# A fitted model's guesses

ML-r2SCAN with hybrid band edges gives amorphous Pr2O3 on Ge (remark: a learned potential made the glass; this method failed a lab check; 4f levels left out) a ΔEc (Pr2O3 minus Ge) of 2.49 eV. ML-r2SCAN+rVV10 with HSE06 band edges predicts that a hexagonal Ru (0001) contact on monoclinic BiS2 (10-1) (remark: this method failed a lab check) has an n-type SBH of 0.54 eV. ML-r2SCAN+rVV10 with HSE06 band edges gives V_Se in HgSe (No. 186) (under the most favorable growth conditions for the defect) (remark: further charges may be stable) a defect formation enthalpy with the Fermi energy at midgap of 0.39 eV. ML-r2SCAN meta-GGA gives BaCa3TiAs4 (No. 218) a bulk modulus B of 47.0 GPa. ML-r2SCAN+rVV10 gives Au(111) on Ti-ended Ti5Si3(10−11) (Mn5Si3 structure) (remark: this method failed a lab check) an ideal work of separation (W_sep) of 3.35 J/m^2. ML-HSE06 hybrid DFT predicts that KLiPdF6 (P312) has an electronic part of the relative permittivity (εel) of 2.22. ML-HSE06 hybrid DFT gives Tb on Ag's site in AgCu2PSe4 (I-42m) (remark: further charges may be stable; 4f levels left out) a donor level (0/+1) above Ev of 0.75 eV. ML-r2SCAN meta-GGA predicts that Hf3ZrC3N (Pm-3m) has a predicted energy band gap of 0.00 eV. ML-r2SCAN+rVV10 predicts that NaScSe2 (No. 166) has a predicted energy band gap of 1.66 eV. an ML model of a dielectric-dependent hybrid + spin-orbit coupling predicts that NaSbO3/PbGeO3 on AgSbO3(001) (remark: this method failed a lab check) has a CBM of PbGeO3 relative to NaSbO3 of -1.02 eV. ML-r2SCAN meta-GGA predicts that Hf2N2Po (P42/nmc) has an electronic part of the relative permittivity (εel) of 9.8. ML-r2SCAN meta-GGA gives Y6Al12CuPd9Rh2 (No. 1) a bulk modulus B of 116 GPa. ML-r2SCAN+rVV10 gives GaS monolayer contacted by Cu (110) a work of separation without relaxation of 0.75 J/m^2. ML-r2SCAN+rVV10 gives bilayer VOCl2 (remark: this method failed a lab check) an interfacial work of separation of 0.215 J/m^2. ML-r2SCAN+rVV10 predicts that amorphous Si46Al31Co23 oxynitride with 21% N (remark: a learned potential made the glass) has a mass per unit volume of 3.20 g/cm3. ML-HSE06 hybrid DFT predicts that LiCoF4 (No. 14) has an electronic part of the relative permittivity (εel) of 2.56. ML-r2SCAN with HSE06's shift predicts that a-Ge-Te-In (43 at.% Te and 12 at.% In, balance Ge) (remark: a learned potential made the glass; this method failed a lab check) has a predicted optical band gap Eg from the Tauc plot of 0.31 eV. ML-r2SCAN meta-GGA predicts that a (10-16)-oriented CaNbGe3 surface (No. 194) has a N adsorption energy (r2SCAN) of -0.74 eV. ML-r2SCAN+U gives CaNi2O4 (No. 2) an electron effective mass m* of 2.09 m_0. ML-DD-r2SCANH predicts that Cs2RbHf4Zr2N9 (No. 164) has a predicted energy band gap of 2.01 eV. ML-r2SCAN meta-GGA gives Ca2ZnN2 (No. 139) a r2SCAN-BTE orientationally averaged lattice thermal conductivity at 300 K in the isotopically pure limit of 12.6 W/m·K. ML-HSE06 hybrid DFT gives H_i in MgZrN2 (No. 141) (remark: further charges may be stable) a donor level (0/+1) above Ev of 1.61 eV. ML-r2SCAN+rVV10 predicts that SrMoS4 (No. 68) has a r2SCAN-BTE orientationally averaged lattice thermal conductivity at 300 K in the isotopically pure limit of 1.81 W/m·K. ML-r2SCAN+rVV10 predicts that amorphous Fe71Ba25Si4 oxynitride with 49% N (remark: a learned potential made the glass) has a formation energy per atom (E_form) of -1.34 eV per atom. ML-r2SCAN+rVV10 predicts that RbLaSiTe4 (No. 11) has a formation energy of -1.06 eV per atom. ML-HSE06 + spin-orbit coupling predicts that ZnSe/AlAs0.5625P0.4375 on GaAs(110) (remark: this method failed a lab check) has a VBM of ZnSe relative to AlAs0.5625P0.4375 of -0.36 eV. ML-HSE06 + spin-orbit coupling predicts that the InP0.25As0.75/Mg0.375Zn0.625Se heterojunction, coherently strained to (001)-oriented InP (remark: this method failed a lab check) has a CBM of Zn0.625Mg0.375Se relative to InAs0.75P0.25 of 0.81 eV. ML-r2SCAN meta-GGA predicts that silver containing dissolved antimony at 550 kelvin has a grain-boundary segregation free energy ΔG_seg of -0.17 eV. ML-r2SCAN meta-GGA predicts that a (1 0 0)-oriented Zr4KO2 surface (No. 63) has a vacuum work function of 2.52 eV. ML-r2SCAN meta-GGA gives YZrFe2Si2 (P4/nmm) a bulk modulus B of 116 GPa. ML-DD-RSH-CAM gives N_O in polar orthorhombic ZrO2 (remark: further charges may be stable) an acceptor level (−1/0) above Ev of 2.96 eV. ML-r2SCAN+rVV10 with HSE06 band edges gives orthorhombic Sr2In2O5 (100)/orthorhombic Na2PtO2 (001) a VBM of Sr2In2O5 relative to Na2PtO2 of 0.06 eV.